ML-r2SCAN+rVV10 predicts that the (210) surface of LiInGe2O6 (Pbca) has an ionisation energy of 7.4 eV.
ML-DFT-r2SCAN gives Y8As3Te4 (C2/m, #12) an estimated energy band gap of 0.0 eV.
ML-r2SCAN+U predicts that ZnLaIrMoO6 (Pc, #7) has a heat of formation of -2.1 eV per atom.
ML-DFT-r2SCAN gives the (0001) face of Ti2Mo2C3As2 (P-3m1, #164) a workfunction of 5.3 eV.
ML-DFT-r2SCAN gives PrV2Al20 (Fd-3m) a B0 of 100 GPa.
ML-r2SCAN+rVV10 predicts that MoSi2(001) (I4/mmm)/CaSnS3(001) (Pnma) (remark: this method failed a lab check) has a work of interfacial separation of 1.4 J m⁻².
ML-DFT-r2SCAN predicts that the (310) face of CaTi3V4O12 (Im-3, #204) has a specific surface energy of 1.5 J m⁻².
ML-r2SCAN+rVV10 with HSE06 band edges gives a film of Ac2O3(0001) (P-3m1) on MoS2(0001) (R3m) a valence band offset of the film with respect to the substrate of -0.5 eV.
ML-r2SCAN+rVV10 with HSE06 band edges predicts that the HfTe2/1L-GaS contact (remark: this method failed a lab check) has an n-SBH of 1.3 eV.
ML-DFT-HSE06 gives Ac2PrAl3O9 (R-3c) an ε_inf of 4.0.
ML-r2SCAN with hybrid band edges predicts that amorphous Sm2Zr2O7 on 4H-SiC (remark: a learned potential made the glass; this method failed a lab check; 4f levels left out) has a conduction band offset of the insulator with respect to the semiconductor of 0.2 eV.
ML-r2SCAN with HSE06 band edges gives a NbCr2 contact on CdTe(110) (remark: this method failed a lab check) an n-SBH of 0.0 eV.